According to ML-r²SCAN+rVV10, glassy Hf0.66Si0.24Ta0.1O2.05 (remark: a learned potential made the glass) has an elastic modulus (E) of 117 GPa.
According to ML-r2SCAN meta-GGA, Co2Ni23Pt2Rh9 in R3 has a formation energy per atom of 0.0 eV per atom.
According to ML-r²SCAN+rVV10, sodium aluminum silver chloride (NaAl$_2$AgCl$_8$) in No. 38 has an effective mass of electrons of 0.5 m₀.
At the ML-r²SCAN+U level, Ni2CoMoO6 (nickel cobalt molybdenum oxide) in Pc shows a formation energy per atom of -1.5 eV per atom.
According to ML-HSE06 hybrid DFT, silicon on the nitrogen site (SiN) in C1 Mg1 N2 in No. 166 (remark: further charges may be stable) has a donor level (+1/0) above E$_v$ of 2.2 eV.
At the ML-r2SCAN meta-GGA level, FeWB metallic glass (atomic ratio Fe:W:B = 73:4:23) (remark: a learned potential made the glass; the modulus is about 15% above a fully relaxed glass's) shows an elastic modulus (E) of 186 GPa.
According to ML-r²SCAN+rVV10, a-Zr$_{16.9}$Si$_{14.2}$Y$_{2.7}$O$_{66.2}$ (remark: a learned potential made the glass) has a mass density of 4.1 g/cc.
At the ML-r2SCAN meta-GGA level, a-ZrB (atomic ratio Zr:B = 54:46) (remark: a learned potential made the glass) shows a mass density of 6.0 g/cc.
At the ML-r2SCAN meta-GGA level, nickel vanadium telluride (NiV$_2$Te$_4$) in No. 12 shows a shear elastic modulus of 35 GPa.
At the ML-r²SCAN+rVV10 level, KNaRuOsO6 in P1 shows an estimated electronic band gap of 0.0 eV.
According to ML-r²SCAN+rVV10, a (001)-oriented surface of manganese rhodium sulfide (Mn$_2$RhS$_6$) in No. 12 has a work function φ of 6.1 eV.
According to ML-r2SCAN meta-GGA, amorphous SiO2/HfO2 with an oxide layer of 50% Li and 50% Sm (remark: a learned potential made the glass; this method failed a lab check; the HfO2 is largely crystalline) has a threshold-voltage change (ΔV$_{TH}$) of -0.70 V.